{"formula": "crystalline Pd on amorphous HfSiO4", "xc": "ML-r²SCAN", "remark": "a learned potential made the glass; this method failed a lab check", "effective work function (EWF) [eV]": 5.40}
{"formula": "Ba₃Au/a-Al₂O₃ gate stack, with 7 O/nm² at the interface", "xc": "ML-r²SCAN", "remark": "a learned potential made the glass; this method failed a lab check", "effective work function (EWF) [eV]": 3.39}
{"formula": "largely disordered HfLu/a-ZrO₂ gate stack", "xc": "ML-r²SCAN", "remark": "a learned potential made the glass; this method failed a lab check", "effective work function (EWF) [eV]": 3.52}
{"formula": "PtSi/a-SiO₂ gate stack", "xc": "ML-r²SCAN", "remark": "a learned potential made the glass; this method failed a lab check", "effective work function (EWF) [eV]": 4.52}
{"formula": "largely disordered RuSc/a-HfO₂ gate stack", "xc": "ML-r²SCAN", "remark": "a learned potential made the glass; this method failed a lab check", "effective work function (EWF) [eV]": 3.62}
{"formula": "MoSr on amorphous HfO2 with 2 O/nm² between them", "xc": "ML-r²SCAN", "remark": "a learned potential made the glass; this method failed a lab check", "effective work function (EWF) [eV]": 3.30}
{"formula": "Ag₃Ba/a-SiO₂ gate stack", "xc": "ML-r²SCAN", "remark": "a learned potential made the glass; this method failed a lab check", "effective work function (EWF) [eV]": 2.95}
{"formula": "Cd₃Sr/a-Al₂O₃ gate stack", "xc": "ML-r²SCAN", "remark": "a learned potential made the glass; this method failed a lab check", "effective work function (EWF) [eV]": 3.37}
{"formula": "CaV/a-Al₂O₃ gate stack, with 2 O/nm² at the interface", "xc": "ML-r²SCAN", "remark": "a learned potential made the glass; this method failed a lab check", "effective work function (EWF) [eV]": 3.21}
{"formula": "crystalline TaHfC₂/a-HfO₂ gate stack, with 4.5 O/nm² at the interface", "xc": "ML-r²SCAN", "remark": "a learned potential made the glass; this method failed a lab check", "effective work function (EWF) [eV]": 3.63}
{"formula": "InSi₃/a-Al₂O₃ gate stack", "xc": "ML-r²SCAN", "remark": "a learned potential made the glass; this method failed a lab check", "effective work function (EWF) [eV]": 4.12}
{"formula": "Sb₃Hf/a-SiO₂ gate stack", "xc": "ML-r²SCAN", "remark": "a learned potential made the glass; this method failed a lab check", "effective work function (EWF) [eV]": 4.36}
{"formula": "Sb3Pt on amorphous Al2O3", "xc": "ML-r²SCAN", "remark": "a learned potential made the glass; this method failed a lab check", "effective work function (EWF) [eV]": 4.73}
{"formula": "crystalline Mg3Mo on amorphous Al2O3", "xc": "ML-r²SCAN", "remark": "a learned potential made the glass; this method failed a lab check", "effective work function (EWF) [eV]": 3.45}
{"formula": "VCr/a-ZrO₂ gate stack", "xc": "ML-r²SCAN", "remark": "a learned potential made the glass; this method failed a lab check", "effective work function (EWF) [eV]": 3.96}
{"formula": "Zr₃Rh/a-HfSiO₄ gate stack", "xc": "ML-r²SCAN", "remark": "a learned potential made the glass; this method failed a lab check", "effective work function (EWF) [eV]": 3.90}
{"formula": "crystalline W₃Ti/a-Al₂O₃ gate stack, with 2 O/nm² at the interface", "xc": "ML-r²SCAN", "remark": "a learned potential made the glass; this method failed a lab check", "effective work function (EWF) [eV]": 4.19}
{"formula": "AuRu/a-HfSiO₄ gate stack", "xc": "ML-r²SCAN", "remark": "a learned potential made the glass; this method failed a lab check", "effective work function (EWF) [eV]": 4.93}
{"formula": "CdHf/a-HfO₂ gate stack", "xc": "ML-r²SCAN", "remark": "a learned potential made the glass; this method failed a lab check", "effective work function (EWF) [eV]": 3.51}
{"formula": "Ru₃Ti/a-Al₂O₃ gate stack, with 2 O/nm² at the interface", "xc": "ML-r²SCAN", "remark": "a learned potential made the glass; this method failed a lab check", "effective work function (EWF) [eV]": 4.51}
{"formula": "crystalline Tc/a-HfO₂ gate stack, with 2 O/nm² at the interface", "xc": "ML-r²SCAN", "remark": "a learned potential made the glass; this method failed a lab check", "effective work function (EWF) [eV]": 4.40}
{"formula": "crystalline Mo₃TiC₄/a-HfO₂ gate stack", "xc": "ML-r²SCAN", "remark": "a learned potential made the glass; this method failed a lab check", "effective work function (EWF) [eV]": 4.41}
{"formula": "crystalline WPtN₂/a-HfSiO₄ gate stack", "xc": "ML-r²SCAN", "remark": "a learned potential made the glass; this method failed a lab check", "effective work function (EWF) [eV]": 5.01}
{"formula": "Zr₃Ga/a-Al₂O₃ gate stack", "xc": "ML-r²SCAN", "remark": "a learned potential made the glass; this method failed a lab check", "effective work function (EWF) [eV]": 3.70}